Compound & Symmetry & System & Theory & Remark & Result \\
\hline
SrSn (001) [Cmcm] contact on As2Te3 (001) [C2/m] & - & - & ML-r2SCAN+rVV10 with HSE06 band edges & this method failed a lab check & Φ_Bn 0.12 eV \\
H6O2TiF6 & P321, trigonal & - & ML-HSE06 & - & estimated energy gap 7.04 eV \\
TaNiRhPt & I-4m2 & - & ML-r²SCAN & - & room-temperature resistivity 15.6 micro-ohm cm \\
gold containing dissolved boron at 600 kelvin & - & - & ML-r²SCAN & - & free energy change per solute atom on segregation from the bulk to grain boundaries -0.24 eV \\
Ga4Fe3 & C2/m, monoclinic & paired Fe-on-Ga and Ga-on-Fe antisites, charge: 0 & ML-r²SCAN & - & site-exchange energy for two neighboring atoms 1.07 eV \\
V4CaSr3O12 & P2/m, monoclinic & - & ML-r2SCAN+U & - & CBM effective mass 1.03 mₑ \\
CaZrO3/Sr0.5Ca0.5HfO3 heterojunction, strained to PbHfO3 (001) & - & - & an ML model of a dielectric-dependent hybrid + spin-orbit coupling & this method failed a lab check & valence band offset ΔE_v (positive if lower in the second layer) 0.08 eV \\
amorphous germanium-silicon-tellurium-selenium (23 at.% Ge, 36 at.% Si, 18 at.% Te and 23 at.% Se) & - & - & ML-r2SCAN+rVV10 & a learned potential made the glass & elastic modulus 40.0 GPa \\
MgAlCl4 & P4212 & - & ML-r2SCAN+rVV10 & without LO-TO splitting & highest phonon wavenumber at q = 0 (without LO–TO splitting) 497 cm-1 \\
W3AlTe6 & Imm2, orthorhombic & - & ML-r²SCAN & - & bulk modulus 61 GPa \\
Fm-3m SrSe(100) on Fm-3m HfO2(110) & - & - & ML-r2SCAN+rVV10 with HSE06 band edges & - & valence band offset ΔE_v (positive if lower in the substrate) 1.90 eV \\
W3InSc3O15 & Pm, monoclinic & - & ML-r²SCAN & - & ε_inf 4.23 \\